ML-r²SCAN+rVV10 gives the (213̄4) Ag₂SnGeBr₆ surface (space group R3, rhombohedral) a valence band maximum below the vacuum level of 6.1 eV.